CaSc2ZrO6 (R3), Ca and Sc on each other's sites, charge: 0 by ML-r2SCAN → energy to exchange two nearby atoms 1.17 eV
monoclinic Pm₄Ga₂O₉ (#14), Ga–Pm antisite pair, charge: 0 by ML-r2SCAN → energy to exchange two nearby atoms 2.89 eV
rhombohedral Sr₂GdVH₄O₂ (#166), Gd–Sr antisite pair, charge: 0 by ML-r2SCAN → energy to exchange two nearby atoms 0.38 eV
orthorhombic TaVFe (#63), Ta–V antisite pair, charge: 0 by ML-r2SCAN → energy to exchange two nearby atoms 0.24 eV
monoclinic B₂Se₃ (#9), B–Se antisite pair, charge: 0 by ML-r²SCAN+rVV10 → energy to exchange two nearby atoms 4.79 eV
triclinic CaZrTiO₅ (#2), Ti–Zr antisite pair, charge: 0 by ML-r2SCAN → energy to exchange two nearby atoms 0.05 eV
monoclinic OsSbO₅ (#14), Sb–Os antisite pair, charge: 0 by ML-r2SCAN → energy to exchange two nearby atoms 0.13 eV
rhombohedral Dy₂TlFeSiMo (#160), Mo–Fe antisite pair, charge: 0 by ML-r2SCAN → energy to exchange two nearby atoms 0.58 eV
monoclinic Ca₅Y₄Hf₁₅Ge₁₂ (#3), Y–Ca antisite pair, charge: 0 by ML-r2SCAN → energy to exchange two nearby atoms -0.04 eV
orthorhombic BaCaSi (#62), Ca–Ba antisite pair, charge: 0 by ML-r2SCAN → energy to exchange two nearby atoms 0.39 eV
HfZrInFe2Tc (P4/nmm), Fe and Tc on each other's sites, charge: 0 by ML-r2SCAN → energy to exchange two nearby atoms 0.00 eV
cubic V₃Fe₃C (#227), C–Fe antisite pair, charge: 0 by ML-r2SCAN → energy to exchange two nearby atoms 3.98 eV
Sc2AlN (P63/mmc), Al and Sc on each other's sites, charge: 0 by ML-r2SCAN → energy to exchange two nearby atoms 2.67 eV
La35Bi14Br12N8 (Cmmm), La and Bi on each other's sites, charge: 0 by ML-r2SCAN → energy to exchange two nearby atoms 3.46 eV
triclinic Sb₁₆Te₂₁O₃ (#2), O–Te antisite pair, charge: 0 by ML-r²SCAN+rVV10 → energy to exchange two nearby atoms 1.47 eV
monoclinic Ag₂₄SbP₇Se₃₂ (#8), Ag–Sb antisite pair, charge: 0 by ML-r²SCAN+rVV10 → energy to exchange two nearby atoms 1.17 eV
monoclinic CsCN₅ (#8), C–Cs antisite pair, charge: 0 by ML-r2SCAN → energy to exchange two nearby atoms 4.25 eV
tetragonal ErTiSb (#139), Sb–Er antisite pair, charge: 0 by ML-r2SCAN → energy to exchange two nearby atoms 4.27 eV
Ba3Ca3Al14Zn4 (R-3m), Al and Zn on each other's sites, charge: 0 by ML-r2SCAN → energy to exchange two nearby atoms 0.04 eV
HfMn15Ge9N3 (Cmcm), Ge and Mn on each other's sites, charge: 0 by ML-r2SCAN → energy to exchange two nearby atoms 2.04 eV
Ge3C (P-4m2), C and Ge on each other's sites, charge: 0 by ML-r2SCAN → energy to exchange two nearby atoms 0.45 eV
tetragonal Ti₂SiN₄ (#111), Ti–Si antisite pair, charge: 0 by ML-r2SCAN → energy to exchange two nearby atoms -0.18 eV
cubic Mn₂NiCuSb₂ (#216), Sb–Mn antisite pair, charge: 0 by ML-r2SCAN → energy to exchange two nearby atoms 2.13 eV
K2SrF4 (I-42d), Sr and F on each other's sites, charge: 0 by ML-r2SCAN → energy to exchange two nearby atoms 6.71 eV